Output of a DFT surrogate (not first-principles results)

ML-r2SCAN+SOC run on Na₂ZnW₂O₈ (P1̄) finished: energy separation of the spin-split conduction bands = 0.0 meV
ML-r2SCAN+SOC run on Cs₂HgAsS₄ (I4̄2m) finished: energy separation of the spin-split conduction bands = 0.0 meV
ML-r2SCAN+SOC run on C₁₁H₁₃FO₂Se (Cc) finished: energy separation of the spin-split conduction bands = 0.0 meV
ML-r2SCAN+SOC run on N11H21AlO6 (P-1) finished: energy separation of the spin-split conduction bands = 0.0 meV
ML-r2SCAN+SOC run on Ag₆OsI₁₀ (P1̄) finished: energy separation of the spin-split conduction bands = 0.0 meV
ML-r2SCAN+SOC run on FrNa₃Tl₂Br₆ (Ccce) finished: energy separation of the spin-split conduction bands = 0.0 meV
ML-r2SCAN+SOC run on Ca₂La₄Sn₃Se₈S₄ (C2/c) finished: energy separation of the spin-split conduction bands = 0.0 meV
ML-r2SCAN+SOC run on Na₃PbBr₅ (P4₁) finished: energy separation of the spin-split conduction bands = 35.4 meV
ML-r2SCAN+SOC run on Y₃InTe₆ (Cmc2₁) finished: energy separation of the spin-split conduction bands = 0.6 meV
ML-r2SCAN+SOC run on MnCdH₄ (C2/m) finished: energy separation of the spin-split conduction bands = 0.0 meV
ML-r2SCAN+SOC run on HfH₂Se (R3m) finished: energy separation of the spin-split conduction bands = 106.5 meV
ML-r2SCAN+SOC run on C₇H₁₃N₃ (P1̄) finished: energy separation of the spin-split conduction bands = 0.0 meV